Estimates, from a fitted model

Columns: ML-estimated elastic modulus [GPa]; ML-estimated modulus of rigidity [GPa]; ML-estimated incompressibility [GPa]; ML-estimated room-temperature thermal conductivity [W/(cm K)]; ML-estimated enthalpy of formation from the elements [eV/atom]
Ba3FeN3 is 49.7, 19.8, 40.5, 0.0142, -0.75
Pd5Pt8 is 172, 64, 252, 0.66, -0.02
Hf4Co4Ge7 is 217, 84, 160, 0.078, -0.60
CuH4O4N4 is 26.0, 10.0, 18.0, 0.0212, -0.28
MnVZn3 is 154, 59, 104, 0.143, -0.10
Nb4GeC3 is 342, 137, 235, 0.289, -0.66
SrTi4Sb12 is 112, 44.7, 77, 0.0276, -0.48
Fm-3m Ti0.03V0.97C is 447, 199, 280, 0.359, -0.54
Pr2FeNi9 is 157, 59, 138, 0.227, -0.25
Si12In2Fe15Mn3 is 243, 93, 175, 0.082, -0.30
Ge2TiN4 is 246, 95, 167, 0.091, -0.61
Y4W is 72, 28.0, 54, 0.0493, 0.05
P63/mmc Ta4SnC3 is 309, 122, 252, 0.285, -0.61
Al19.285Si1.015V2 is 130, 48.0, 97, 0.169, -0.15
MoC is 546, 238, 351, 1.30, -0.19
Co2FeSb is 170, 64, 168, 0.284, -0.08